Q: What does ML-r2SCAN meta-GGA give for a-Si64Al14La22 (remark: a learned potential made the glass)?
A: The static dielectric constant is 18.0.

Q: What does ML-r2SCAN meta-GGA give for a-Si0.66Al0.2Y0.09Mg0.05O1.313N0.328 (remark: a learned potential made the glass)?
A: The static dielectric constant is 7.12.

Task: estimate the ML-r2SCAN meta-GGA result for amorphous N68Mg32 oxide (remark: a learned potential made the glass).
Answer: static dielectric constant 7.18

Q: What does ML-r2SCAN meta-GGA give for amorphous Si55B26Zn19 oxide (remark: a learned potential made the glass)?
A: The static dielectric constant is 4.85.